# Machine-learning estimates for real and hypothetical materials (not calculations)

When the (102̄) HoGa₆FeB₆ surface (space group P2₁/m) is calculated with ML-RPBE, the nitrogen adsorption energy calculated with the RPBE functional is -0.3 eV.